Machine-learning estimates, not calculations

1. R-3m Ti5Al2C3(0001) on P4/nmm BaZrN2(001): ML-estimated r2SCAN+rVV10 (remark: this method failed a lab check: work of separation) W_sep 0.94 J m⁻²
2. δ-Ni2Si(101)/hexagonal Zr5Al3C(10-10) interface: ML-estimated r2SCAN+rVV10 W_sep 3.77 J m⁻²
3. hexagonal GaN(10-10)/rhombohedral CuGaO2(11-20) interface: ML-estimated r2SCAN+rVV10 W_sep 1.25 J m⁻²
4. tetragonal Nb5Se4(100)/cubic GaAs(110) interface: ML-estimated r2SCAN+rVV10 (remark: this method failed a lab check: work of separation) W_sep 0.41 J m⁻²
5. cubic GeTe(110)/orthorhombic InOF(101) interface: ML-estimated r2SCAN+rVV10 W_sep 0.64 J m⁻²
6. R-3c IrF3(10-11) on Pbca HfO2(001): ML-estimated r2SCAN+rVV10 W_sep 1.52 J m⁻²
7. P-3m1 NiTe2(0001) on F-43m GaP(111)B: ML-estimated r2SCAN+rVV10 (remark: this method failed a lab check: work of separation) W_sep 0.56 J m⁻²
8. Pd(001) on top of KBr(001): ML-estimated r2SCAN+rVV10 (remark: this method failed a lab check: a work of adhesion's change between two substrates) W_sep 0.64 J m⁻²
9. hexagonal LaSeF(10-10)/orthorhombic Sb2S3(100) interface: ML-estimated r2SCAN+rVV10 W_sep 0.2 J m⁻²
10. tetragonal NbP(103)/bcc W(111) interface: ML-estimated r2SCAN+rVV10 W_sep 3.63 J m⁻²
11. I-4 Zr3Te(100) on Fm-3m KF(100): ML-estimated r2SCAN+rVV10 (remark: this method failed a lab check: work of separation) W_sep 0.63 J m⁻²
12. Sr(001) on top of TiAl-terminated Ti3AlN(001): ML-estimated r2SCAN+rVV10 (remark: this method has passed no lab check, and failed one on pairs that react) W_sep 1.2 J m⁻²
13. cubic HfO2(110)/orthorhombic Ge2ON2(110) interface: ML-estimated r2SCAN+rVV10 W_sep 2.26 J m⁻²
14. P-3m1 SrZn2As2(0001) on P63mc InN(0001)A: ML-estimated r2SCAN+rVV10 W_sep 1.84 J m⁻²
15. tetragonal Nb3Si2(100)/tetragonal CuGaS2(101) interface: ML-estimated r2SCAN+rVV10 (remark: this method failed a lab check: work of separation) W_sep 2.27 J m⁻²
16. tetragonal TiAl3(101)/hexagonal Zn(10-10) interface: ML-estimated r2SCAN+rVV10 W_sep 2.66 J m⁻²
17. tetragonal Mn2Au(110)/TiSi2(001) [Fddd] interface: ML-estimated r2SCAN+rVV10 W_sep 3.36 J m⁻²
18. Pm-3m ScAl3(110) on P21/c LaTaO4(100): ML-estimated r2SCAN+rVV10 (remark: this method failed a lab check: work of separation) W_sep 1.58 J m⁻²
19. tetragonal FePt(001)/cubic HoTl(111) interface: ML-estimated r2SCAN+rVV10 W_sep 3.57 J m⁻²
20. orthorhombic CoB(210)/cubic MgSe(100) interface: ML-estimated r2SCAN+rVV10 (remark: this method failed a lab check: work of separation) W_sep 1.21 J m⁻²
21. tetragonal MgH2(100)/rhombohedral GeTe(11-20) interface: ML-estimated r2SCAN+rVV10 W_sep 0.68 J m⁻²
22. P21/c Ba3As14(010) on Pmc21 ScAlN2(110) [wurtzite (10-10)]: ML-estimated r2SCAN+rVV10 W_sep 0.94 J m⁻²
23. fcc Ac(111)/tetragonal CuInSe2(101) interface: ML-estimated r2SCAN+rVV10 (remark: this method failed a lab check: work of separation) W_sep 1.9 J m⁻²
24. tetragonal CoPt(001)/L12 ScRh3(110) interface: ML-estimated r2SCAN+rVV10 W_sep 4.55 J m⁻²
25. L10 MnPt(110)/orthorhombic Co2Si(100) interface: ML-estimated r2SCAN+rVV10 W_sep 4.27 J m⁻²
26. Ba(110) on top of Sr-terminated SrHfO3(101): ML-estimated r2SCAN+rVV10 (remark: this method failed a lab check: a work of adhesion's change between two substrates) W_sep 0.87 J m⁻²
27. cubic ScSe(100)/tetragonal FePt(100) interface: ML-estimated r2SCAN+rVV10 W_sep 2.35 J m⁻²
28. zircon-type GdVO4(100)/cubic HfO2(111) interface: ML-estimated r2SCAN+rVV10 W_sep 1.25 J m⁻²
29. P21/m MoTe2(001) on Fm-3m LaSe(100): ML-estimated r2SCAN+rVV10 W_sep 1.11 J m⁻²
30. tetragonal ZrAl3(001)/cubic TiPtSn(100) interface: ML-estimated r2SCAN+rVV10 (remark: this method failed a lab check: work of separation) W_sep 2.95 J m⁻²
31. P-62m Pt2Ge(10-10) on P63/mmc PtSn(10-10): ML-estimated r2SCAN+rVV10 W_sep 2.37 J m⁻²
32. fcc Rh(100)/tetragonal KN3(112) interface: ML-estimated r2SCAN+rVV10 (remark: this method failed a lab check: work of separation) W_sep 0.82 J m⁻²